Estimates from a network trained on simulations (not simulated directly):

ML-DD-RSH-CAM run on ZnZrO3 (P63mc, hexagonal), hydrogen interstitial defect (remark: further charges may be stable) finished: transition level ε(0/+1) measured from the VBM = 5.46 eV
ML-DD-RSH-CAM run on Cu2CdSiTe2Se2 (Fmm2, orthorhombic), fluorine atom occupying a selenium lattice site (remark: further charges may be stable) finished: transition level ε(0/+1) measured from the VBM = 1.46 eV
ML-DD-RSH-CAM run on Ba2B4Se13 (P21/c, monoclinic), arsenic atom occupying a selenium lattice site (remark: further charges may be stable) finished: transition level ε(0/+1) measured from the VBM = 0.65 eV
ML-HSE06 run on 2H-AgAlO2, chlorine atom occupying an oxygen lattice site (remark: further charges may be stable) finished: transition level ε(0/+1) measured from the VBM = 2.79 eV